Estimated by a model fitted to DFT

1. Ba(110)/B-type pentoxide-type Nb₂O₅(110) interface: ML-r2SCAN+rVV10 (remark: this method failed a lab check: a work of adhesion's change between two substrates) work of separation 2.2 J/m2
2. film of TaN(11-20) (P-62m) on Ni₃P(110): ML-r2SCAN+rVV10 work of separation 2.2 J/m2
3. P-3m1 Ta2C(0001) on I222 Ag2BaSnS4(010): ML-r2SCAN+rVV10 (remark: this method failed a lab check: work of separation) work of separation 2.7 J/m2
4. film of Cu₂SnTe₃(010) on Zr(10-11): ML-r2SCAN+rVV10 work of separation 2.4 J/m2
5. Fd-3m ScNi2(100) on I-42m Zr3GeO8(001): ML-r2SCAN+rVV10 (remark: this method failed a lab check: work of separation) work of separation 3.2 J/m2
6. film of YH₂(110) on LaRh₂(100): ML-r2SCAN+rVV10 work of separation 2.6 J/m2
7. Re(0001)/B-terminated aluminium diboride-type VB₂(0001) interface: ML-r2SCAN+rVV10 (remark: this method has passed no lab check, and failed one on pairs that react) work of separation 4.9 J/m2
8. film of Pd₃Te₂(110) on Bi(0001): ML-r2SCAN+rVV10 work of separation 0.8 J/m2
9. film of InTaO₄(010) on BaCl₂(001): ML-r2SCAN+rVV10 work of separation 0.7 J/m2
10. film of FePd(001) on Ir₂P(100): ML-r2SCAN+rVV10 work of separation 7.1 J/m2
11. Fm-3m Pb(110) on I-42d ZnSnSb2(110): ML-r2SCAN+rVV10 (remark: this method failed a lab check: work of separation) work of separation 0.8 J/m2
12. film of LaRh(010) on CsPbCl₃(100): ML-r2SCAN+rVV10 (remark: this method failed a lab check: work of separation) work of separation 1.1 J/m2
13. film of CoGa(110) on Co₂Si(001): ML-r2SCAN+rVV10 work of separation 3.3 J/m2
14. P21212 Pd7Se4(010) on R-3c Ga2O3(01-12): ML-r2SCAN+rVV10 (remark: this method failed a lab check: work of separation) work of separation 1 J/m2
15. film of Au(111) on Co₂MnGa(111): ML-r2SCAN+rVV10 work of separation 3.2 J/m2
16. film of ZrSi₂(010) on Ta₅N₆(10-10): ML-r2SCAN+rVV10 work of separation 4.6 J/m2
17. film of ScPO₄(110) on PdF₄(010): ML-r2SCAN+rVV10 work of separation 0.6 J/m2
18. Ta(110)/CrB-type NbB(010) interface: ML-r2SCAN+rVV10 (remark: this method has passed no lab check, and failed one on pairs that react) work of separation 4.8 J/m2
19. film of TiB(210) on Nb₃B₂(100): ML-r2SCAN+rVV10 work of separation 4.5 J/m2
20. film of Ni₃Sn₄(100) on ZrC(100): ML-r2SCAN+rVV10 work of separation 2.6 J/m2
21. film of Pt₂Si(100) on TlInSe₂(211): ML-r2SCAN+rVV10 (remark: this method failed a lab check: work of separation) work of separation 1.1 J/m2
22. film of Rh₂P(100) on Na(100): ML-r2SCAN+rVV10 work of separation 1.8 J/m2
23. film of InP(110) on K₂S₃(100): ML-r2SCAN+rVV10 work of separation 0.7 J/m2
24. Cmcm VB(111) on I-42d AgAlS2(110): ML-r2SCAN+rVV10 (remark: this method failed a lab check: work of separation) work of separation 1.5 J/m2